Learned estimates of DFT results for materials that may not exist (not simulated directly).

Li4ICl3 (space group Cmmm, orthorhombic) was studied in ML-r2SCAN with spin–orbit coupling, where its conduction spin splitting equals 0 meV.
NaBaScF6 (space group P-31c) was studied in ML-r2SCAN with spin–orbit coupling, where its conduction spin splitting equals 0 meV.
TlLu2F7 (space group Cmmm, orthorhombic) was studied in ML-r2SCAN with spin–orbit coupling, where its conduction spin splitting equals 0 meV.
Within ML-r2SCAN with spin–orbit coupling, BaAcBi2S6 (space group P21/c, monoclinic) is found to have a conduction spin splitting of 0 meV.
Within ML-r2SCAN with spin–orbit coupling, Mn2Bi2Se4I3Br4 (space group P21/m) is found to have a conduction spin splitting of 0 meV.
La4Ti2S5O5 (space group P-1, triclinic) was studied in ML-r2SCAN with spin–orbit coupling, where its conduction spin splitting equals 0 meV.
Within ML-r2SCAN with spin–orbit coupling, Na4Ge6S5 (space group P-62c, hexagonal) is found to have a conduction spin splitting of 0 meV.
Sc3BO6 (space group R-3, rhombohedral) was studied in ML-r2SCAN with spin–orbit coupling, where its conduction spin splitting equals 0 meV.
Within ML-r2SCAN with spin–orbit coupling, Ca3Zr3MoN8 (space group R-3m) is found to have a conduction spin splitting of 0 meV.
Within ML-r2SCAN with spin–orbit coupling, Cs7AlIn2Bi2Sb2 (space group I-4m2, tetragonal) is found to have a conduction spin splitting of 0 meV.
Rb4MgCdGe2 (space group C2/m, monoclinic) was studied in ML-r2SCAN with spin–orbit coupling, where its conduction spin splitting equals 0 meV.
Within ML-r2SCAN with spin–orbit coupling, Sr2Be2Al2O7 (space group R-3m, rhombohedral) is found to have a conduction spin splitting of 0 meV.
Within ML-r2SCAN with spin–orbit coupling, K2PdO2 (space group Immm) is found to have a conduction spin splitting of 0 meV.
Within ML-r2SCAN with spin–orbit coupling, Rb2HgO2 (space group Immm, orthorhombic) is found to have a conduction spin splitting of 0 meV.
Within ML-r2SCAN with spin–orbit coupling, NaInCr4S8 (space group P4/nbm) is found to have a conduction spin splitting of 0 meV.
CaV2CoO6 (space group Cc, monoclinic) was studied in ML-r2SCAN with spin–orbit coupling, where its conduction spin splitting equals 0 meV.